Estimated by a model fitted to DFT

formula & case & functional & remark & ε(-1/-2) referenced to the valence band edge [eV] \\
\hline
ferroelectric orthorhombic HfO2 & Sc_Hf-N_i complex & ML-estimated HSE06 & shallow levels aren't counted & 2.85 \\